Properties predicted by machine learning for known or invented materials (not calculations).

At the ML-r2SCAN+rVV10 level, Cu$_{7}$Eu$_{4}$Si$_{6}$ in No. 12 shows an elastic constant (C13) of 54 GPa. At the ML-r2SCAN level, CaPtVSi in No. 63 shows an elastic constant (C13) of 74 GPa. According to ML-r2SCAN, Nb$_{6}$AlNi in No. 139 has an elastic constant (C13) of 134 GPa. At the ML-r2SCAN level, Lu$_{7}$Mn$_{2}$Te$_{2}$ in No. 44 shows an elastic constant (C13) of 37 GPa. According to ML-r2SCAN, CsInF$_{6}$ in No. 148 has an elastic constant (C13) of 9 GPa. At the ML-r2SCAN+U+rVV10 level, NaPu2F8 in P-1 shows an elastic constant (C13) of 51 GPa. According to ML-r2SCAN, Ca$_{4}$MgPdZn$_{2}$ in No. 166 has an elastic constant (C13) of 20 GPa. According to ML-r2SCAN, Hf$_{2}$GaAl$_{5}$ in No. 38 has an elastic constant (C13) of 60 GPa. At the ML-r2SCAN level, Rb$_{2}$PbO$_{3}$ in No. 62 shows an elastic constant (C13) of 26 GPa. According to ML-r2SCAN, NbAu$_{5}$Ge$_{4}$ in No. 123 has an elastic constant (C13) of 99 GPa. According to ML-r2SCAN, Y3Fe2Cu4O12 in Amm2 has an elastic constant (C13) of 106 GPa. According to ML-r2SCAN, PtSn3Te2 in P1 has an elastic constant (C13) of 37 GPa. According to ML-r2SCAN, VIrCu in No. 189 has an elastic constant (C13) of 166 GPa. At the ML-r2SCAN+U level, NdCrTeS6 in P-31c shows an elastic constant (C13) of 45 GPa. According to ML-r2SCAN, Fe$_{3}$Au$_{4}$Ag in No. 166 has an elastic constant (C13) of 107 GPa. At the ML-r2SCAN level, NbPdAs in No. 62 shows an elastic constant (C13) of 131 GPa. According to ML-r2SCAN, La4Fe21Si2N5 in C2/m has an elastic constant (C13) of 83 GPa. According to ML-r2SCAN, Ti$_{4}$NiGe$_{3}$ in No. 25 has an elastic constant (C13) of 82 GPa. According to ML-r2SCAN, Sr$_{2}$SiS$_{4}$ in No. 11 has an elastic constant (C13) of 27 GPa. At the ML-r2SCAN+rVV10 level, Sr5Y2Pb5Se6S6 in P63/mmc shows an elastic constant (C13) of 32 GPa. According to ML-r2SCAN, Na$_{2}$LiNbO$_{4}$ in No. 13 has an elastic constant (C13) of 45 GPa. At the ML-r2SCAN level, SrMgV$_{15}$Zn$_{2}$Sb$_{12}$ in No. 119 shows an elastic constant (C13) of 32 GPa. At the ML-r2SCAN+rVV10 and r2SCAN level, magnesium indium selenide in No. 82 shows an elastic constant (C13) of 28 GPa. According to ML-r2SCAN, Ru$_{4}$Zn$_{3}$Ge in No. 47 has an elastic constant (C13) of 162 GPa.